Rough figures, taken from calculations and perturbed at random.

The table lists the approximate hybrid DFT (HSE06) complex binding energy (positive means attraction) for neutral pair from neutral constituents for a N–H defect pair (N_{O}–H_{i}) in cubic scandium(III) oxide (No. 206) as 5.29 eV.
The approximate r2SCAN with HSE06 band edges data give the electron barrier height for 4H-SiC(000-1) contacted by Ta (remark: this method failed its lab check) as about 0.36 eV.
[approximate hybrid DFT (HSE06)] The solute segregation energy ΔE_seg referenced to a bulk-like site in Si for a substitutional In impurity (Ge or Si site) at the Si0.5Ge0.5-on-Si(110) interface (1.19×10¹⁴ atoms/cm²) (remark: the alloy is an ordered stand-in) is about -0.26 eV.
For a system consisting of an Al–F defect pair (Al_{Si}–F_{i}) in 4H-carborundum, the approximate hybrid DFT (HSE06) metastable charge-state transition level (−/2−) under the CBM is about 2.18 eV.
In this work, the acceptor ionization energy (0/−) for Mg on Al's site next to Mg on Al's site in alpha-Al2O3 (R-3c) at the approximate DFT (r2SCAN) level is about 0.39 eV.
According to approximate hybrid DFT (HSE06), the migration energy barrier along the [0 0 1] direction for diffusion of interstitial F in monoclinic hafnium zirconate (No. 7, ordered ferroelectric, q=-1) equals 1.22 eV.
Turning to InAs(001) contacted by PdSi (remark: this method failed a lab check: a barrier's change between two contacts on one III–V crystal; this method failed a lab check: a barrier's change between two nitrides or other such compounds on Si or Ge), the approximate r2SCAN with HSE06 band edges hole barrier height amounts to 0.97 eV.
The approximate DFT (r2SCAN) number for the Gibbs energy of GB segregation of In in Rh at 500 K is -0.7 eV.
At the approximate PBE0 level, the charge-state transition level (2+/+) referenced to the VBM for an Al–vacancy defect pair (Al_{Mg}–V_{O}) in periclase (magnesia) is about 3.83 eV.
Approximate r2SCAN+rVV10 with HSE06 band edges predicts the valence-band edge of the film above that of the substrate for the orthorhombic CaSc2O4(100)/trigonal Hf2N2S(0001) heterointerface to be about -1.5 eV.
Result for a Zr–vacancy defect pair (Zr_{Y}–V_{O}) in cubic yttrium(III) oxide (No. 206), approximate hybrid DFT (HSE06) level, complex binding energy (positive means attraction) for neutral pair from neutral constituents: about 0.4 eV.
Note on Pnma GeS(001) on F-43m InSb(110): valence-band edge of the film above that of the substrate with approximate r2SCAN+rVV10 with HSE06 band edges is about -0.48 eV.
The approximate DFT (r2SCAN) prediction for the energy barrier for three-dimensional migration of diffusion of interstitial Pt in cubic cadmium(II) telluride (No. 216, zinc-blende, q=0) is about 0.4 eV.
For an Ag–S defect pair (Ag_{Zn}–S_{O}) in B4 zinc(II) oxide, the charge-state transition level (3+/0) referenced to the VBM at the approximate DFT (r2SCAN) level of theory is -0.66 eV.
The approximate r2SCAN+rVV10 with HSE06 band edges prediction for the valence-band edge of the bottom layer above that of the top layer of a vertical HfSSe/SnS2 heterostructure of monolayers (remark: this method failed a lab check: barrier for holes) is -1.0 eV.
The approximate DFT (r2SCAN) prediction for the conduction-band edge of Ge above that of Si of the Ge/Si(111) heterojunction is 0.26 eV.
Note on a Ge–Ge defect pair (Ge_{Zr}–Ge_{Zr}) in monoclinic zirconium oxide: complex binding energy (positive means attraction) for (Ge_{Zr}–Ge_{Zr})⁰ formed from Ge_{Zr}⁰ + Ge_{Zr}⁰ with approximate DFT (r2SCAN) is 0.64 eV.
